crystal; symmetry; theory; static k value
GeLi2Se4Sr; Ama2; ML-DFT (r2SCAN); 10
HfSTe; Pnma; ML-DFT (r2SCAN); 23
La2O3; Ia-3; ML-DFT (r2SCAN); 17
Ge4Hf3MoO12; Pm; ML-r2SCANh; 13
As3KO9Rb2; P-1; ML-DFT (r2SCAN); 7
Co3O6Tl; C2/m; ML-r2SCAN+U, with HSE06's ε∞; 11
Ag3S3TaTe; R3m; ML-DFT (r2SCAN); 5.4
Fe3O6W; R-3; ML-r2SCANh; 27
F7K2Ni2Rb; I4/mmm; ML-r2SCAN+U and HSE06; 5.9
Br4Tc; C2/m; ML-r2SCAN and r2SCAN+rVV10; 7
Fe3GaMg2O8; R-3m; ML-r2SCAN+U, with HSE06's ε∞; 13
Ac2C3N6; C2/m; ML-DFT (r2SCAN); 10
CeKSe2; R-3m; ML-r2SCAN+rVV10 and HSE06; 11
Ga2InLaO6; R3; ML-DFT (r2SCAN); 20
Al6Ge2O9Pt; Fm-3m; ML-DFT (r2SCAN); 13
Ge5K4O12; P-3m1; ML-DFT (r2SCAN); 9
O24Sb3Sc11; P1; ML-DFT (r2SCAN); 18
AgInSSe; Pna21; ML-DFT (r2SCAN); 11
Ag7Cl8Na; P21/m; ML-r2SCAN and r2SCAN+rVV10; 10
Ca2InIrO6; C2/m; ML-PBEsol+U; 22
BBe5LiO8Zn; P-42m; ML-DFT (r2SCAN); 7
Sr2Cu2O3; C2/m; ML-r2SCANh; 8
Ba2FeNbO6; R3; ML-r2SCAN+U and HSE06; 40
Zn3ScAlO6; R3m; ML-DFT (r2SCAN); 11
Mg4NSbTe; P3; ML-r2SCAN and r2SCAN+rVV10; 18
F6Li2NaV; R3; ML-r2SCAN and HSE06; 7
GeHgO4; C2; ML-DFT (r2SCAN); 9
Al9Ba3P4Sb5Te3; P-1; ML-r2SCAN+rVV10; 14
ZnGa2Se3S; P1; ML-r2SCAN and r2SCAN+rVV10; 9
Al2SbTe4; P4/nnc; ML-r2SCAN and r2SCAN+rVV10; 20
C12H7CeN2O7; Cc; ML-PBEsol+U; 6.3
O4SbSc; R-3; ML-DFT (r2SCAN); 13